crystal	space group	method	longitudinal sound speed [km/s]
Sc<sub>4</sub>AsTe<sub>2</sub>S	P2/m	ML-DFT-r2SCAN	5.42